Estimates from a network trained on simulations for real and hypothetical materials (not simulated directly)

Q: What does ML-r2SCAN+U give for SrLu3AlNiO8 (P-1)?
A: The Poisson ratio is 0.28.

Q: What does ML-r2SCAN meta-GGA give for Fe1 N1 Pd1 U2 (No. 123)?
A: The elastic constant (C66) is 48 GPa.